At the ML-r²SCAN level, the (012) surface of CaLaSnSi3 (Fmmm) shows an electron work function of 3.76 eV. According to ML-r²SCAN, ZnZrGe2O7 (#216) (calculated at 300 K) has an isotopically pure lattice thermal conductivity of 6.6 W m⁻¹ K⁻¹. At the ML-HSEsol level, CH2O2F2 (#2) shows a predicted E_gap of 8.64 eV. At the ML-r2SCAN with HSE06 band edges level, a F-for-S substitution (F_{S}) in Ba3WS6 (#148) (at the allowed chemical potentials that minimize its formation energy) (remark: further charges may be stable) shows a formation energy for E_F in the middle of the band gap of -0.13 eV. At the ML-r2SCAN+U level, Ni2Sn3O8 (#58) shows a bulk elastic modulus of 139 GPa. At the ML-r²SCAN level, La9AlGa2Te12S6 (#160) (remark: without LO-TO splitting) shows a highest optical phonon frequency at Γ of 360 cm⁻¹. According to ML-r2SCAN+rVV10, Fm-3m HfN(100) on P-3m1 HfS2(0001) (remark: this method failed a lab check) has a work per unit area to separate the interface into two free surfaces of 1.53 J/m2. According to ML-r2SCAN+rVV10, amorphous SiO2–Na2O–P2O5–BaO (82.2 mol% SiO2, 6.7 mol% Na2O, 4.4 mol% P2O5, 6.7 mol% BaO) (remark: a learned potential made the glass) has a modulus of elasticity in tension of 54 GPa. At the ML-r²SCAN level, a pair of Ir_Y and Y_Ir antisite defects in Y3IrGe2 (#63) (charge: 0) shows an antisite pair formation energy (nearby sites) of 4.07 eV. According to ML-r2SCAN+rVV10 with HSE06 band edges, R-3m Bi4Se3(0001) on F-43m ZnS(111)A (remark: this method failed a lab check) has a Φ_Bn of 2.17 eV. At the ML-r2SCAN+rVV10 level, GdRhTe (F-43m) shows a shear modulus of 45.8 GPa. At the ML-r2SCAN+rVV10 with HSE06 band edges level, monolayer ZrS2 on HfTe2 (remark: this method failed a lab check) shows a Φ_Bn of 0.26 eV. At the ML-r2SCAN with HSE06's shift level, amorphous P94Mg6 oxide (remark: a learned potential made the glass; this method failed a lab check) shows a predicted Tauc band gap of 7.30 eV. According to ML-r²SCAN, the (010) surface of Zr3Ni6As3O16 (Immm) has an IP of 4.91 eV. According to ML-r²SCAN, Cr3Pd4Mg (#125) has a formation enthalpy of -0.29 eV per atom. According to ML-r2SCAN+U, CoAg2VO6 (#65) has a predicted E_gap of 0.00 eV.